Approximate values from a learned model for known or invented materials:

| Crystal | Theory | Remark | ρ [g/cm³] |
|---|---|---|---|
| SrO–SiO2–B2O3 glass (61.5 mol% SrO, 26.8 mol% SiO2, 11.7 mol% B2O3) | ML-r2SCAN+rVV10 | a learned potential made the glass | 3.8 |
| ZrO2–Ta2O5–La2O3–SrO glass (44.9 mol% ZrO2, 18.4 mol% Ta2O5, 17.7 mol% La2O3, 19 mol% SrO) | ML-r2SCAN+rVV10 | a learned potential made the glass | 6.3 |
| amorphous As21Zr10Se69 | ML-r2SCAN+rVV10 | a learned potential made the glass | 4.5 |
| non-crystalline Fe65Co27B8 | ML-r2SCAN | a learned potential made the glass | 7.8 |
| Ga2O3-SnO2-SiO2 glass (molar ratio 70.9:23.9:5.1) | ML-r2SCAN+rVV10 | a learned potential made the glass | 5.4 |
| HfO2-TeO2 glass (molar ratio 96:4) | ML-r2SCAN+rVV10 | a learned potential made the glass | 9.4 |
| amorphous Cu70B30 oxynitride with 31% N | ML-r2SCAN+rVV10 | a learned potential made the glass | 4.4 |
| Bi47Te42Se11 glass | ML-r2SCAN+rVV10 | a learned potential made the glass | 6.8 |
| BaO–Ta2O5–ZrO2 glass (67.8 mol% BaO, 13 mol% Ta2O5, 19.2 mol% ZrO2) | ML-r2SCAN+rVV10 | a learned potential made the glass | 5.9 |
| As50B44Si6 glass | ML-r2SCAN+rVV10 | a learned potential made the glass | 4.7 |
| S40Ge36Sb24 glass | ML-r2SCAN+rVV10 | a learned potential made the glass | 4.3 |
| HfO2–Al2O3–Ta2O5–SiO2 glass (48.7 mol% HfO2, 17.1 mol% Al2O3, 14.5 mol% Ta2O5, 19.7 mol% SiO2) | ML-r2SCAN+rVV10 | a learned potential made the glass | 6.6 |